formula; method; remark; ΔE_form [eV per atom]
amorphous Fe–Si–H (52 at.% Fe, 33 at.% Si and 15 at.% H, density 2.530 g/cm³); ML-r²SCAN+rVV10; a learned potential made the glass; 0.18
amorphous Co–Ni–Zr (50 at.% Co, 32 at.% Ni and 18 at.% Zr); ML-r2SCAN meta-GGA; a learned potential made the glass; -0.08
amorphous Si0.49In0.42Zr0.09Ox; ML-r²SCAN+rVV10; a learned potential made the glass; -2.54
amorphous W–Al–N–H (13 at.% W, 13 at.% Al, 9 at.% N and 65 at.% H, density 2.170 g/cm³); ML-r²SCAN+rVV10; a learned potential made the glass; -0.20